ML-r²SCAN with HSE06 band edges predicts that TiCu2Al on AlGaAs2(001) (remark: this method failed a lab check) has an electron barrier of 0.72 eV.

ML-r2SCAN predicts that Sc3Cu3Sb4 in I-43d has a bulk modulus of 89 GPa.

an ML model of a learned potential gives glassy As64Se36 (at.%) a density of 4.35 g/cm³.

ML-r²SCAN, quasi-harmonic to first order predicts that triclinic Y2MgGeO6 in P-1 has a mean linear thermal expansion at 300 K by r2SCAN of 8.0 10⁻⁶/K.